Surrogate-model predictions

Crystal & Functional & Remark & Work of separation [J m-2] \\
\hline
zirconium carbide (100) [Fm-3m] on a Zr$_3$GeO$_8$(001) [I-42m] substrate & ML-estimated r²SCAN+rVV10 & this method failed a lab check: work of separation & 1.52 \\
zirconium monogermanide (001) [Pnma] on an indium monoselenide (0001) [R3m] substrate & ML-estimated r²SCAN+rVV10 & this method failed a lab check: work of separation & 0.7 \\